A fitted model's guesses for materials that may not exist:

ML-r2SCAN meta-GGA predicts that F₁₂Li₄RaSr₃ in #221 has a CBM effective mass of 0.60 m₀.
ML-r²SCAN+U predicts that BaV3O8 in C2/m has a CBM effective mass of 2.8 m₀.
ML-r2SCAN meta-GGA predicts that CsRe₂O₈·Pb₂O in #2 has a CBM effective mass of 6.3 m₀.
ML-r2SCAN meta-GGA gives AlGe2N3 in Pmn21 a CBM effective mass of 0.47 m₀.
ML-r2SCAN meta-GGA gives H₂Na₂Te in #48 a CBM effective mass of 0.51 m₀.
ML-r²SCAN+rVV10 predicts that LiCa2ICl4 in P-1 has a CBM effective mass of 0.88 m₀.
ML-r²SCAN+U+rVV10 gives MnMg2F8 in P-1 a CBM effective mass of 11.1 m₀.
ML-r2SCAN meta-GGA gives Y2TiS5 in R-3m a CBM effective mass of 1.44 m₀.
ML-r²SCAN+rVV10 gives HgZn2Se2S in Cmc21 a CBM effective mass of 0.116 m₀.
ML-r2SCAN meta-GGA gives CdH₅RbTl₂ in #140 a CBM effective mass of 0.39 m₀.
ML-r2SCAN meta-GGA predicts that PuTa5H3N10 in F-43m has a CBM effective mass of 3.4 m₀.
ML-r2SCAN meta-GGA gives Bi₃KMg₄O₉ in #13 a CBM effective mass of 0.61 m₀.
ML-r2SCAN meta-GGA gives KCrSO6(VO3) in P312 a CBM effective mass of 7.8 m₀.
ML-r2SCAN meta-GGA predicts that Ag₃Mg₂O₆Ru in #12 has a CBM effective mass of 1.91 m₀.
ML-r2SCAN meta-GGA predicts that Na2ZnGe2S6 in Cc has a CBM effective mass of 0.77 m₀.
ML-r2SCAN meta-GGA gives Cd2Ta2O7 in R-3m a CBM effective mass of 0.36 m₀.
ML-r2SCAN meta-GGA predicts that Ba₃Lu₂MoO₉ in #12 has a CBM effective mass of 1.43 m₀.
ML-r2SCAN meta-GGA gives F₂Mg₂O in #72 a CBM effective mass of 0.49 m₀.
ML-r2SCAN meta-GGA gives RbPaVO5 in P3112 a CBM effective mass of 6.6 m₀.
ML-r²SCAN+rVV10 gives MgAuCl4 in C2/c a CBM effective mass of 9.9 m₀.
ML-r²SCAN+rVV10 gives Ge₃O₈S₄Tl₆ in #11 a CBM effective mass of 0.66 m₀.
ML-r2SCAN meta-GGA gives Be₄Mg₃Te₇ in #5 a CBM effective mass of 0.44 m₀.
ML-r2SCAN meta-GGA gives K8Na7MgGe7F45 in P-3m1 a CBM effective mass of 0.71 m₀.
ML-r2SCAN meta-GGA predicts that InMg₂O₆Ta in #146 has a CBM effective mass of 0.96 m₀.
ML-HSE06 with spin-orbit coupling where it matters, over all directions gives M′-O₄SmTa a CBM effective mass of 1.42 m₀.
ML-r²SCAN+rVV10 gives Cl₁₂HfNiPuZn in #59 a CBM effective mass of 14.2 m₀.
ML-r²SCAN+rVV10 gives C₈H₁₀FN₃O₅ in #4 a CBM effective mass of 9.9 m₀.
ML-r²SCAN+rVV10 gives Br₄ORbTa in #5 a CBM effective mass of 1.77 m₀.
ML-r2SCAN meta-GGA predicts that CaTaSbO6 in P-31c has a CBM effective mass of 0.87 m₀.
ML-r2SCAN meta-GGA predicts that AlAs₂InSe₄Zn₄ in #5 has a CBM effective mass of 0.129 m₀.
ML-r2SCAN meta-GGA gives AsLiMoO₆ in #33 a CBM effective mass of 3.9 m₀.
ML-r²SCAN+rVV10 predicts that Cl₆MgRbY in #149 has a CBM effective mass of 4.0 m₀.